According to ML-DFT (r2SCAN), MgIrF6 (space group R-3) has an estimated derivative of the band gap with respect to ln V of 0.20 eV.
At the ML-DFT (r2SCAN) level, CdBeS2 (space group I-42d) shows an estimated derivative of the band gap with respect to ln V of -3.32 eV.
At the ML-DFT (r2SCAN) level, AgMgPS4 (space group P21/c) shows an estimated derivative of the band gap with respect to ln V of 1.12 eV.
According to ML-DFT (r2SCAN), NaSr2Mg2Ag3F12 (space group P21/c) has an estimated derivative of the band gap with respect to ln V of -0.32 eV.